Estimated by a model fitted to DFT

formula & theory & remark & result \\
\hline
TiAl(101) on top of RuO2(110) & ML-predicted r²SCAN+rVV10 & this method has passed no lab check, and failed one on pairs that react & interfacial cleavage energy 4.63 J m-2 \\
film of trigonal Sb2Te(0001) on cubic Co3O4(111) & ML-predicted r²SCAN+rVV10 & this method failed a lab check: work of separation & work of separation (WoS) 1.05 J m-2 \\
Ag(001) on top of RuSi(110) & ML-predicted r²SCAN+rVV10 & this method has passed no lab check, and failed one on pairs that react & interfacial cleavage energy 2.33 J m-2 \\
film of hexagonal Tb(10-10) on hexagonal AlN(11-20) & ML-predicted r²SCAN+rVV10 & this method failed a lab check: work of separation & work of separation (WoS) 2.43 J m-2 \\
film of cubic GaAs(110) on cubic Mg2Si(110) & ML-predicted r²SCAN+rVV10 & - & work of separation (WoS) 1.06 J m-2 \\
Fm-3m Ca(110) on Fd-3m ZnAl2O4(100) & ML-predicted r²SCAN+rVV10 & this method failed a lab check: work of separation & work of separation (WoS) 3.35 J m-2 \\
Fm-3m LaTe(100) on Pbcn AlTaO4(010) & ML-predicted r²SCAN+rVV10 & this method failed a lab check: work of separation & work of separation (WoS) 1.42 J m-2 \\
film of simple cubic Po(100) on ferroelectric orthorhombic HfO2(100) & ML-predicted r²SCAN+rVV10 & this method failed a lab check: work of separation & work of separation (WoS) 0.55 J m-2 \\
film of tetragonal MoO2(100) on face-centered cubic Al(110) & ML-predicted r²SCAN+rVV10 & - & work of separation (WoS) 1.83 J m-2 \\
film of face-centered cubic Al(111) on hexagonal LaCu2(0001) & ML-predicted r²SCAN+rVV10 & - & work of separation (WoS) 2.63 J m-2 \\
film of cubic Yb(100) on hexagonal Nb5N6(10-10) & ML-predicted r²SCAN+rVV10 & - & work of separation (WoS) 3.21 J m-2 \\
P21/m Zn3Mo2O9(001) on I41/a SrZnF4(112) & ML-predicted r²SCAN+rVV10 & - & work of separation (WoS) 1.05 J m-2 \\
Pm-3m LiTl(110) on Fm-3m Rh2P(111) & ML-predicted r²SCAN+rVV10 & - & work of separation (WoS) 2.05 J m-2 \\
film of orthorhombic NiGe(011) on trigonal NiTe2(0001) & ML-predicted r²SCAN+rVV10 & - & work of separation (WoS) 0.95 J m-2 \\
film of cubic TiN(100) on cubic MgAl2O4(100) & ML-predicted r²SCAN+rVV10 & this method failed a lab check: work of separation & work of separation (WoS) 1.89 J m-2 \\
film of tetragonal Ta2Ni(110) on hexagonal SrAg5(0001) & ML-predicted r²SCAN+rVV10 & - & work of separation (WoS) 2.94 J m-2 \\
film of orthorhombic BaSiN2(010) on cubic SrN2O6(110) & ML-predicted r²SCAN+rVV10 & - & work of separation (WoS) 0.54 J m-2 \\
film of trigonal CaMg2Sb2(0001) on cubic Li2Se(111) & ML-predicted r²SCAN+rVV10 & - & work of separation (WoS) 0.44 J m-2 \\
film of orthorhombic SrSn(010) on orthorhombic Nb2C(201) & ML-predicted r²SCAN+rVV10 & - & work of separation (WoS) 1.61 J m-2 \\
film of face-centered cubic Pd(111) on rhombohedral Ti2O3(01-12) & ML-predicted r²SCAN+rVV10 & - & work of separation (WoS) 2.84 J m-2 \\
film of full-Heusler Co2FeAl(100) on rhombohedral Zr3O(10-11) & ML-predicted r²SCAN+rVV10 & - & work of separation (WoS) 4.17 J m-2 \\
film of trigonal Mg3Nb6O11(0001) on cuprite Cu2O(111) & ML-predicted r²SCAN+rVV10 & - & work of separation (WoS) 1.58 J m-2 \\
film of orthorhombic WTe2(001) on trigonal MgCl2(0001) & ML-predicted r²SCAN+rVV10 & this method failed a lab check: work of separation & work of separation (WoS) 0.2 J m-2 \\
film of hexagonal Ta2AlC(0001) on hexagonal TaS2(0001) & ML-predicted r²SCAN+rVV10 & - & work of separation (WoS) 2.91 J m-2 \\
film of body-centered cubic Li(110) on A15 W(110) & ML-predicted r²SCAN+rVV10 & - & work of separation (WoS) 2.4 J m-2 \\
film of cubic Ge(111) on trigonal TiS2(0001) & ML-predicted r²SCAN+rVV10 & - & work of separation (WoS) 0.87 J m-2 \\
film of B1 LiF(100) on cubic ScPtSb(100) & ML-predicted r²SCAN+rVV10 & - & work of separation (WoS) 0.36 J m-2 \\
I41/amd YSi2(103) on Pm-3m NbRh3(100) & ML-predicted r²SCAN+rVV10 & - & work of separation (WoS) 4.97 J m-2 \\
Sr(111) on top of RuO2(110) & ML-predicted r²SCAN+rVV10 & this method has passed no lab check, and failed one on pairs that react & interfacial cleavage energy 3.36 J m-2 \\
Pnma SrHfO3(001) on F-43m LiAlGe(110) & ML-predicted r²SCAN+rVV10 & - & work of separation (WoS) 1.8 J m-2 \\
film of monoclinic Hf2Te(100) on tetragonal Ti3Ge(110) & ML-predicted r²SCAN+rVV10 & - & work of separation (WoS) 2.39 J m-2 \\
film of cubic LaPb3(100) on CsCl-type HoRh(110) & ML-predicted r²SCAN+rVV10 & - & work of separation (WoS) 1.9 J m-2 \\